{"formula": "CaYb2O4", "sg": "Pnma, #62", "xc": "ML-DFT (r2SCAN)", "predicted band gap Eg [eV]": 0.50}